formula  symmetry  functional  conduction-band effective mass [m_0]
CsNaBeH$_4$  Cmcm, No. 63  ML-r²SCAN  0.66
Ga$_4$GeSb$_2$Te  I$\bar{4}$, No. 82  ML-r2SCAN+rVV10  0.056